# Estimates from a network trained on simulations for possibly hypothetical materials

Calculations on LaBiTeO6 (space group P-31c, trigonal) with ML-hybrid DFT (HSE06) yield an estimated minimum direct band gap of 4.2 eV.
Calculations on KVO(PO4)Cl (space group P4/nmm, tetragonal) with ML-r²SCAN+U yield a valence-band hole effective mass within the ab plane of 5 mₑ.
Calculations on Er14In2BSb14Rh7 (space group Cm, monoclinic) with ML-DFT (r2SCAN) yield a cell volume per atom of 24 Å³/atom.
With ML-DFT (r2SCAN), we obtain for CaZnSiO4 (space group Cmcm) a P-wave velocity VP of 7.1 km s⁻¹.
Calculations on Sc3NiTa3In2 (space group P-62m) with ML-DFT (r2SCAN) yield an ε′(633 nm) of 0.
Calculations on Ba3LaMg4 (space group P4/mmm, tetragonal) with ML-DFT (r2SCAN) yield a small-sphere absorption in water over the 700–1350 nm range of 9 μm²/μm³.
With ML-r²SCAN+rVV10 shifted to the HSE06 gap, we obtain for Ge12H26N2O10 (space group P-1, triclinic) a birefringence Δn at 589 nm of 0.06.
Calculations on Gd3CoGe2 (space group Pnma) with ML-DFT (r2SCAN) yield an interband ε2 at 5 eV of 9.